Estimates, from a fitted model

For each compound: ML-estimated forbidden gap [eV]; ML-estimated static dielectric constant; ML-estimated highest phonon frequency [cm⁻¹]; ML-estimated hardness [gigapascals]; ML-estimated fusion temperature [K]
Sr0.98Eu0.02Al2O4: 6.54, 9.8, 920, 8.1, 2056
Lu0.3Tm0.7VO4: 3.64, 11.0, 900, 7.0, 1986
GeRb4Se4: 2.39, 7.3, 270, 0.89, 949
InAlCO: 1.95, 14.5, 780, 9.6, 1655
Al3Ge3Mg2O12: 6.07, 8.1, 940, 11.3, 1817
HC0.9Ge0.1O2: 4.37, 4.43, 3100, 2.03, 458
N0.4Y0.6H2.9: 3.61, 12.5, 2300, 3.58, 773
HfN3Ta: 1.70, 66, 800, 17.1, 2453
Kr0.9Yb0.1: 6.55, 3.12, 150, 0.476, 207
hexagonal SeSn2Te (space group P6_3mc): 0.36, 42.5, 140, 0.92, 899
AlNd4S9Sb: 2.23, 19.1, 440, 3.50, 1510
Se3SiYb: 1.64, 11.3, 460, 2.54, 1403
KDy0.98La0.02S2 (space group R-3m): 3.81, 10.7, 270, 2.10, 1896
Ag2GeS4Zn: 2.54, 8.5, 390, 2.49, 1175
Br2MgO10: 3.85, 4.74, 1100, 1.92, 377
AgY0.9Nd0.1SiS4: 3.04, 12.2, 540, 3.13, 1312